| compound | symmetry | method | result |
|---|---|---|---|
| BaS(100) on top of SbI₃(0001) | - | ML-r²SCAN+rVV10 | shortest distance across 3.7 Å |
| Sr₂Dy₃Si₄Pt₃Au₇ | Amm2 | ML-DFT (r2SCAN) | elastic constant (C12) 81 GPa |